| Crystal | Theory | Remark | ρ [g/cc] |
|---|---|---|---|
| amorphous 56ZnO·25MgO·13SiO2·6SnO2 | ML-r2SCAN+rVV10 | a learned potential made the glass | 4.59 |
| amorphous Sn44Si31In22Ga3 oxide | ML-r2SCAN+rVV10 | a learned potential made the glass | 5.26 |
| a-In31Te56Se13 | ML-r2SCAN+rVV10 | a learned potential made the glass | 5.67 |
| amorphous Sn50Se44Ga6 oxide | ML-r2SCAN+rVV10 | a learned potential made the glass | 5.20 |
| amorphous Fe62P22Y16 | ML-r²SCAN | a learned potential made the glass | 6.21 |
| a-P27Te40Se7S26 | ML-r2SCAN+rVV10 | a learned potential made the glass | 4.09 |
| a-Nb22Sb26Se52 | ML-r2SCAN+rVV10 | a learned potential made the glass | 5.36 |
| amorphous 58.6SiO2·14.9Al2O3·16.1TiO2·10.3ZrO2 | ML-r2SCAN+rVV10 | a learned potential made the glass | 2.84 |
| amorphous Fe63Co25Nb12 alloy | ML-r²SCAN | a learned potential made the glass | 8.13 |
| a-Ti0.83Si0.1Zr0.07O1.769N0.154 | ML-r2SCAN+rVV10 | a learned potential made the glass | 3.94 |
| amorphous Mo61B39 oxide | ML-r2SCAN+rVV10 | a learned potential made the glass | 3.85 |
| amorphous As51S25Ag24 | ML-r2SCAN+rVV10 | a learned potential made the glass | 5.40 |
| amorphous 56.3ZnO·19.8Ga2O3·19.2SiO2·4.8GeO2 | ML-r2SCAN+rVV10 | a learned potential made the glass | 4.73 |
| a-Zn15Te85 | ML-r2SCAN+rVV10 | a learned potential made the glass | 5.64 |
| amorphous 61.6TeO2·25.8Al2O3·12.6GeO2 | ML-r2SCAN+rVV10 | a learned potential made the glass | 4.58 |
| a-Ge10Sb24Te66 | ML-r2SCAN+rVV10 | a learned potential made the glass | 5.76 |
| amorphous 67ZnO·33SnO2 | ML-r2SCAN+rVV10 | a learned potential made the glass | 6.09 |
| amorphous Ti47Fe42Zr11 alloy | ML-r²SCAN | a learned potential made the glass | 6.03 |
| amorphous Ge oxynitride with 14% N | ML-r2SCAN+rVV10 | a learned potential made the glass | 3.98 |
| amorphous Si82Mg18 oxynitride with 19% N | ML-r2SCAN+rVV10 | a learned potential made the glass | 2.56 |
| amorphous 82.4HfO2·7La2O3·10.7SiO2 | ML-r2SCAN+rVV10 | a learned potential made the glass | 8.32 |
| amorphous Ta68Ir26Hf6 alloy | ML-r²SCAN | a learned potential made the glass | 16.35 |
| amorphous Nb35Ti33Al24P8 alloy | ML-r²SCAN | a learned potential made the glass | 5.66 |
| amorphous 40.3B2O3·21Al2O3·38.7TiO2 | ML-r2SCAN+rVV10 | a learned potential made the glass | 2.70 |
| a-Ba6Te45Se49 | ML-r2SCAN+rVV10 | a learned potential made the glass | 5.19 |
| a-Ge10Sb42Te27S21 | ML-r2SCAN+rVV10 | a learned potential made the glass | 5.27 |
| a-Al0.45Hf0.42Si0.13O1.313N0.308 | ML-r2SCAN+rVV10 | a learned potential made the glass | 6.24 |
| a-Sb4Se73S23 | ML-r2SCAN+rVV10 | a learned potential made the glass | 3.82 |
| amorphous W51Ge24Ni25 | ML-r²SCAN | a learned potential made the glass | 14.39 |
| a-Zr44Ta16Ge7N33 | ML-r²SCAN | a learned potential made the glass | 8.21 |
| amorphous 39ZrO2·34SiO2·27HfO2 | ML-r2SCAN+rVV10 | a learned potential made the glass | 5.38 |
| amorphous 50.5In2O3·17.1Ga2O3·12.6Al2O3·19.8SnO2 | ML-r2SCAN+rVV10 | a learned potential made the glass | 6.14 |